Neural-network predictions for possibly hypothetical materials (not first-principles results):

ML-DFT (r2SCAN) predicts that the Ti3Pd5/CdS(10-10) interface has an areal energy density of the interface of 0.05 J/m2.